Compound & Space group & Method & Result \\
\hline
Ni$_{6}$Cu$_{9}$Fe$_{5}$Hf$_{10}$ & No. 164 & ML-DFT (LDA) & shear modulus G 65 GPa \\
Nb$_{5}$Te$_{4}$ (110) surface & No. 87 & ML-RPBE & OH adsorption energy (RPBE) -0.5 eV \\